# Estimates from a network trained on simulations for materials that may not exist (not calculations)

We ran ML-r2SCAN with HSE06 band edges on La5Si3 on c-BN(001) (remark: this method failed a lab check) and found that its electron barrier is 3.41 eV.
When MnO12P3TiZn [Cc] is calculated with ML-r2SCAN+U, the shear modulus is 44.8 GPa.
When the (100) Ge2LaPtRh surface [P4/nmm] is calculated with ML-DFT-r2SCAN, the work function is 4.00 eV.
When the SrSnO3/LaAl0.75Lu0.25O3 interface, strained to SrTiO3 (001) is calculated with an ML model of a dielectric-dependent hybrid with spin–orbit coupling (remark: this method failed a lab check), the hole barrier from the first layer into the second is -1.00 eV.
When Al0.75Ga0.25Sb/In0.25Al0.125Ga0.625As0.125Sb0.875 on InP(001) is calculated with ML-HSE06 with spin–orbit coupling (remark: this method failed a lab check), the electron barrier from the first layer into the second is -0.13 eV.
We ran ML-DFT-r2SCAN on SrAu2In2 [P4/nmm] and found that its plasma frequency is 5.19 eV.
We ran ML-DFT-r2SCAN on a solid solution of gold in aluminum at a temperature of 800 K and found that its free energy of segregation to grain boundaries is -0.43 eV.
We ran ML-DFT-r2SCAN on the (01-12) BaIn2Sb2 surface [R-3m] and found that its surface energy is 0.45 J/m2.